## YAlO3/LaAlO3 on La0.5Bi0.5Al0.75Sc0.25O3(001)
an ML model of a dielectric-dependent hybrid with spin–orbit coupling results
remark: this method failed a lab check
valence-band offset (YAlO₃ minus LaAlO₃): -0.23 eV

## Mg4Sc4CuPd3Pt3Rh in R-3m
ML-r²SCAN results
predicted bandgap: 0.00 eV